ML estimates for materials that may not exist (not first-principles results)

With ML-DFT-r2SCAN, we obtain for the Sn4Pb3 (113) surface [Cmcm] a surface energy γ of 0.4 J/m^2.